Estimated by a model fitted to DFT

formula & symmetry & case & theory & result \\
\hline
Al2O3 & R-3c & 0 state of Te substituting O and migrating via a O vacancy, corundum & ML-estimated r2SCAN & migration energy 4.83 eV \\
zinc-blende GaSb & - & Pd_int in charge state 0 & ML-HSE06 & hopping barrier for long-range diffusion 0.31 eV \\
ZnS & F-43m & -2 state of interstitial Se atoms, zinc-blende & estimated r2SCAN & migration barrier 1.06 eV \\
ZrO2 & - & interstitial Mn atoms [+2], tetragonal & estimated HSE06 & migration barrier 2.03 eV \\
zinc-blende BAs & - & Ta_i^0 & ML-estimated r2SCAN & migration barrier 2.61 eV \\
CaF2 & Fm-3m & Sb atom at an interstitial site [+3], fluorite-type & ML-estimated HSE06 & energy barrier for diffusion (excluding formation) 2.08 eV \\
polar orthorhombic HfO2 & - & interstitial P, q = -3 & ML-predicted r2SCAN & migration barrier 1.23 eV \\
ZnTe & F-43m & Mo_Zn with a neighbouring V_Zn [-3], zinc-blende & ML-predicted HSE06 & activation energy for migration 1.55 eV \\
TiO2 & I41/amd & F on interstitial sites carrying total charge -1, anatase & estimated HSE06 & long-range migration barrier 0.55 eV \\
4H-SiC & - & Mn_C with a neighbouring V_C in charge state -2 & ML-estimated r2SCAN & migration barrier 3.85 eV \\
GaAs & F-43m & interstitial Ta atoms carrying total charge +3, zinc-blende & surrogate r2SCAN & energy barrier for diffusion (excluding formation) 1.81 eV \\
GeO2 & P42/mnm & interstitial carbon diffusion, rutile, charge +4 & ML-r2SCAN & migration barrier 1.32 eV \\
SnO2 & P42/mnm & interstitial Ta diffusion, rutile, charge +2 & ML-HSE06 & migration barrier 1.5 eV \\
TaN & - & Zn_N + V_N complex, WC-type & surrogate r2SCAN & activation energy for migration 4.79 eV \\
ZnSe & F-43m & +2 state of diffusing Ag interstitials, zinc-blende & ML-predicted r2SCAN & migration barrier 0.4 eV \\
BN & P63/mmc & Cd migration by the interstitial mechanism, hexagonal, charge +1 & estimated r2SCAN & migration barrier 0.2 eV \\
InP & F-43m & mobile interstitial W, q = +2, zinc-blende & surrogate r2SCAN & kinetic barrier to long-range diffusion 1.24 eV \\
CdTe & - & interstitial Sn atoms in charge state +1, zinc-blende & ML-estimated HSE06 & hopping barrier for long-range diffusion 0.79 eV \\